Machine-learning estimates, not calculations

Q: What does estimated hybrid DFT (HSE06) give for the Fe_{Ga}–Na_{Ga} center in β-Ga2O3?
A: The binding energy (positive if they attract) (Fermi level at the conduction band's bottom) is -0.31 eV.